crystal; space group; method; static dielectric constant ε0
NaSmO2; R-3m; ML-r2SCAN; 16.2